ML estimates for known or invented materials:

ML-r2SCAN+rVV10 predicts that the (100) surface plane of GaCu2BTe4 (I-4) has a VBM depth below vacuum of 4.80 eV.
ML-DFT-r2SCAN predicts that the (101) surface of CsSrBi (Pnma) has a VBM depth below vacuum of 2.46 eV.
ML-DFT-r2SCAN gives the (31-1) surface plane of BeCsO2 (C2/m) a VBM depth below vacuum of 3.58 eV.
ML-DFT-r2SCAN predicts that the (011) surface plane of VCaO4 (Cmcm) has a VBM depth below vacuum of 7.08 eV.
ML-r2SCAN+rVV10 predicts that the (120) surface plane of strontium nickel tungstate (P21/c) has a VBM depth below vacuum of 5.62 eV.
ML-DFT-r2SCAN predicts that the (100) surface plane of TlFrTe (Pc) has a VBM depth below vacuum of 3.47 eV.
ML-DFT-r2SCAN gives the (103) surface plane of SrBa2O3 (Immm) a VBM depth below vacuum of 3.22 eV.
ML-DFT-r2SCAN gives the (110) surface plane of NaSiAs3 (Pna21) a VBM depth below vacuum of 4.32 eV.
ML-r2SCAN+D4 gives the (100) surface plane of BeK4SbF10 (C2/c) a VBM depth below vacuum of 4.77 eV.
ML-r2SCAN+rVV10 gives the (110) surface plane of MnSnZnO4 (Pbam) a VBM depth below vacuum of 4.65 eV.
ML-r2SCAN+U gives the (121) surface of SmRhO3 (Pnma) (remark: 4f levels left out) a VBM depth below vacuum of 5.22 eV.
ML-DFT-r2SCAN predicts that the (510) surface plane of Mg4SnO5 (Pnnm) has a VBM depth below vacuum of 4.22 eV.